Neural-network predictions for possibly hypothetical materials

| crystal | functional | remark | result |
|---|---|---|---|
| NbRh$_3$ deposited on AlP(110) | ML-r²SCAN with HSE06 band edges | this method failed a lab check | electron barrier 0.75 eV |
| interface of In$_x$Ga$_{1-x}$As (x = 0.0625) with In$_{0.1875}$Al$_{0.8125}$As$_{0.5}$Sb$_{0.5}$ (substrate: InAs(001)) | ML-HSE06 + SOC | this method failed a lab check | hole barrier from the first layer into the second 0.29 eV |